Estimates, from a fitted model

Columns: ML-estimated bandgap [eV]; ML-estimated bulk modulus [GPa]; ML-estimated formation enthalpy [eV/atom]; ML-estimated highest phonon frequency [wavenumbers]
CrS3 | 1.09 48.6 -0.63 511
Tl2FeC4N4 | 3.44 25.3 0.24 2038
Sm0.4Ho0.6ClO | 5.18 85 -3.45 533
Rb2MoCl6 | 1.73 14.8 -1.69 355
In5.85Ga0.15S7 | 1.07 44.3 -0.67 318
In0.95Ga0.05Se | 1.33 32.0 -0.61 239
Cu2PCl | 1.86 59 -0.38 349
Y2SrSe4 | 2.38 57 -2.22 217